compound, method, remark, static relative permittivity ε_r
a-Al₃₆.₁Pb₁₁.₄O₂₆.₂N₂₆.₂, ML-r2SCAN meta-GGA, a learned potential made the glass, 13.4
a-GeAsTeSe (atomic ratio Ge:As:Te:Se = 9:46:24:21), ML-r2SCAN meta-GGA, a learned potential made the glass, 15.7
a-Ti₃₃.₂Al₂.₅O₅₂.₇N₁₁.₆, ML-r2SCAN meta-GGA, a learned potential made the glass, 32.0
a-InGeSbSe (atomic ratio In:Ge:Sb:Se = 5:4:41:50), ML-r2SCAN meta-GGA, a learned potential made the glass, 30.0
a-Si₃₄.₂Zr₄.₂O₃₀.₈N₃₀.₈, ML-r2SCAN meta-GGA, a learned potential made the glass, 7.7
amorphous Ag81W11Ge8 oxide, ML-r2SCAN meta-GGA, a learned potential made the glass, 16.7
a-W₁₅.₄Y₁₁.₄Zr₃.₃O₆₉.₉, ML-r2SCAN meta-GGA, a learned potential made the glass, 14.0
a-SiSbTeSe (atomic ratio Si:Sb:Te:Se = 29:13:8:50), ML-r2SCAN meta-GGA, a learned potential made the glass, 9.3
amorphous Ge12Se88, ML-r2SCAN meta-GGA, a learned potential made the glass, 7.9
a-Zn₂₀.₈Al₁₁.₃In₇.₄Sn₃.₉O₅₆.₆, ML-r2SCAN meta-GGA, a learned potential made the glass, 12.5
a-Hf₁₂.₅Ta₁₁.₈Al₈.₅O₆₇.₂, ML-r2SCAN meta-GGA, a learned potential made the glass, 15.9
amorphous Al43Cr57 at 2.476 g/cm³, ML-r2SCAN meta-GGA, a learned potential made the glass, 15.9
a-Hf₂₂.₂Ta₇.₄Si₂.₆O₆₇.₉, ML-r2SCAN meta-GGA, a learned potential made the glass, 17.3
a-Al₂₀.₅In₁₀.₃Ga₅.₉Si₂.₈O₆₀.₆, ML-r2SCAN meta-GGA, a learned potential made the glass, 10.4
amorphous Co61Si23Zr16 oxide, ML-r2SCAN meta-GGA, a learned potential made the glass, 11.9
a-Zr₂₂.₈Ta₇.₂Al₂.₆O₆₇.₄, ML-r2SCAN meta-GGA, a learned potential made the glass, 21.7